Machine-learning estimates, not calculations

Crystal & Theory & Remark & Work of separation [J/m²] \\
\hline
CsCl-type VTc(110) on top of cubic silver bromide (100) & ML-estimated r2SCAN+rVV10 & this method failed a lab check: work of separation & 1.72 \\
iridium(111) coating on B-terminated hafnium diboride (0001) (aluminium diboride type) & ML-estimated r2SCAN+rVV10 & this method has passed no lab check, and failed one on pairs that react & 4.86 \\
hexagonal thulium(10$\bar{1}$1) on top of trigonal hafnium diselenide (0001) & ML-estimated r2SCAN+rVV10 & this method failed a lab check: work of separation & 2.07 \\
cubic magnesium ditelluride (100) on top of cubic tin telluride (100) & ML-estimated r2SCAN+rVV10 & - & 0.34 \\
cerium(001) coating on molybdenum disilicide (101) (molybdenum disilicide type) & ML-estimated r2SCAN+rVV10 & this method has passed no lab check, and failed one on pairs that react & 3.28 \\
P6/mmm YCu5(10-10) on Fm-3m GeTe(111) & ML-estimated r2SCAN+rVV10 & this method failed a lab check: work of separation & 2 \\
413 MAX phase AlTi$_4$N$_3$(0001) on top of hexagonal aluminum nitride (10$\bar{1}$0) & ML-estimated r2SCAN+rVV10 & this method failed a lab check: work of separation & 3.64 \\
F-43m SiGe(110) on C2/m HgCdO2(11-1) & ML-estimated r2SCAN+rVV10 & - & 1.79 \\